Estimated by a model fitted to DFT

compound  case  method  remark  result
m-HfO2  nearest-neighbor pair of an extra, interstitial hydrogen atom and interstitial copper  ML-HSE06  shallow levels aren't counted  (+3/+2) level measured from the valence band maximum 2.06 eV
corundum (Al2O3)  Cu on Al's site next to Mg on Al's site  ML-HSE06  -  complex binding energy for total charge -2 -0.26 eV
3C-SiC  single Te atom replacing Si as a nearest neighbour of a single N atom replacing C  ML-predicted HSE06  -  charge-neutral pair binding energy 0.22 eV